# Properties predicted by machine learning

Ga(010)–ZnTiO₃(0001) interface by ML-r2SCAN+rVV10 (remark: this method failed a lab check) => work of separation 0.94 J/m²
tetragonal Ni₃P(110) covered by cubic Cr₃Si(110) by ML-r2SCAN+rVV10 (remark: this method failed a lab check) => work of separation 4.28 J/m²
Sr6Bi3S [R-3m] by ML-r2SCAN+rVV10 => plasma frequency 1.15 eV
SrCo6Pd [P6/mmm], (10-12) surface by ML-r2SCAN+rVV10 => surface energy 1.71 J/m²
(100)-oriented RbMgAs surface [Pnma, #62] by ML-r2SCAN+rVV10 => ionization potential 1.65 eV
TiNbFe₄ [F4̄3m, #216] by ML-r²SCAN => plasma frequency 3.65 eV
amorphous Sb14As14Ge4S68 by ML-r2SCAN with HSE06's shift (remark: a learned potential made the glass; this method failed a lab check) => predicted Tauc gap 2.05 eV
ordered Li₅Al₀.₅Ga₀.₅O₄ [Cmce, #64] by ML-r²SCAN (remark: without LO-TO splitting) => highest zone-center phonon frequency 806 cm⁻¹
amorphous Nb₀.₅Zr₀.₅O₁.₆₄N₀.₄₁ in contact with ML WS₂ by ML-r2SCAN with hybrid band edges (remark: a learned potential made the glass; this method failed a lab check) => electron barrier 0.16 eV
TiSeS [P3m1, #156] by ML-r2SCAN+rVV10 => mean lattice thermal conductivity with one isotope of each element at 300 K by the Boltzmann equation in r2SCAN 9.1 W/(m K)
ordered Sc₀.₈Ga₀.₂N [I4/mmm, #139] by ML-r²SCAN => formation energy -1.75 eV per atom
Cs₃Pr₃P₄S₁₆ [P1̄, #2] by ML-r2SCAN+rVV10 => mean electron effective mass 2.66 electron masses
Mg₂ThZrN₄ [Pmn2₁, #31] by ML-r²SCAN (remark: without LO-TO splitting) => highest zone-center phonon frequency 704 cm⁻¹
Pt₃Ta deposited on amorphous Al₂O₃ by ML-r²SCAN (remark: a learned potential made the glass; this method failed a lab check) => effective work function 4.83 eV
(100)-oriented Er₃Lu₂Tl₅Se₁₀ surface [P1̄, #2] by ML-r2SCAN+rVV10 => surface energy 0.40 J/m²
cubic CeO₂(111) deposited on orthorhombic RbO(001) by ML-r2SCAN+rVV10 with HSE06 band edges => valence offset (film less substrate) -2.00 eV
NiGe/GaN(0001̄) Schottky junction by ML-r2SCAN with HSE06 band edges (remark: this method failed a lab check) => electron barrier 0.79 eV
R-3m Sb(0001) on F-43m BeTe(110) by ML-r2SCAN+rVV10 with HSE06 band edges (remark: this method failed a lab check) => electron barrier 1.26 eV
Cu [Fm3̄m, #225], dilute Co impurity by ML-r²SCAN => heat of solution from its element 0.53 eV
CuPd(110)–diamond-type C(111) interface by ML-r2SCAN+rVV10 with HSE06 band edges => electron barrier 3.86 eV
Ni₆SnSe₂ [I4mm, #107] by ML-r²SCAN => shear modulus 55 GPa
Rb3VSe3S [Pnma], Se migration by the vacancy mechanism, charge: 2, path: the easiest by ML-HSE06 on a learned potential's paths => migration barrier 0.70 eV
In₀.₆₂₅Ga₀.₃₇₅As₀.₀₆₂₅P₀.₉₃₇₅/In₀.₂₅Al₀.₇₅P heterostructure on AlP(001) by ML-HSE06+SOC (remark: this method failed a lab check) => hole barrier from the first layer into the second 0.61 eV
NiTe₂ contact to ML WSi₂N₄ by ML-r2SCAN+rVV10 with HSE06 band edges (remark: this method failed a lab check) => electron barrier 1.59 eV
HfMn3Si6Ge [P-6m2] by ML-r²SCAN => formation energy -0.22 eV per atom
Mn₂Rh [I4/mmm, #139] by ML-r²SCAN => formation energy -0.40 eV per atom
AlAs0.8125Sb0.1875/GaAs on InP(001) by ML-HSE06+SOC (remark: this method failed a lab check) => hole barrier from the first layer into the second -0.40 eV
InAs/In₀.₇₅Al₀.₀₆₂₅Ga₀.₁₈₇₅As₀.₃₇₅Sb₀.₆₂₅ heterostructure on GaSb(001) by ML-HSE06+SOC (remark: this method failed a lab check) => hole barrier from the first layer into the second -0.51 eV
(101)-oriented Fe₂TiO₅ surface [P1̄, #2], from the bulk band edges by ML-HSE06 => ionization potential 7.56 eV
amorphous Si17S17Se66 by an ML model of a learned potential => density 3.20 g/cm³
largely disordered BeHf deposited on amorphous ZrO₂, with 2 interfacial O atoms per nm² by ML-r²SCAN (remark: a learned potential made the glass; this method failed a lab check) => effective work function 3.54 eV
glassy B-Mn-Co-K (28 at.% Mn, 22 at.% Co and 9 at.% K, balance B) by ML-r²SCAN (remark: a learned potential made the glass) => formation energy 0.02 eV/atom